Surrogate-model predictions for known or invented materials

With ML-r²SCAN, we obtain for Co$_6$Mn$_{16}$YbGe$_{10}$P$_2$ [R3m, No. 160] a minimum Drude plasma frequency over polarization directions of 1.47 eV.
Calculations on MgGeSc2O6 [R-3] with ML-r2SCAN+U yield a mean sound velocity v$_m$ of 5.06 km/s.
Calculations on CuIrScSi$_2$ [I$\bar{4}$m2, No. 119] with ML-r²SCAN yield an energy of cohesion of 5.59 eV atom⁻¹.
Calculations on the (001) surface of ZrMgTe$_3$ [Pnma, No. 62] with ML-r2SCAN+rVV10 yield a position of filled surface states above the valence band edge of 0.167 eV.